Learned estimates of DFT results for real and hypothetical materials

When Ir6Ca4Ba2O21 in P-3m1, trigonal is calculated with ML-r2SCAN, the degree of spin polarization of the current is -55 %.

When WRu3In3S2O9 in P4_2/mnm, tetragonal is calculated with ML-r2SCAN+U, the degree of spin polarization of the current is -63 %.